Learned estimates of DFT results for real and hypothetical materials (not first-principles results).

Calculations on amorphous La57N43 oxynitride with 39% N with ML-r2SCAN (remark: a learned potential made the glass) yield a zero-frequency dielectric constant of 19.9.

With ML-r2SCAN, we obtain for LaRhAg (P-62m) an elastic shear modulus of 24.9 GPa.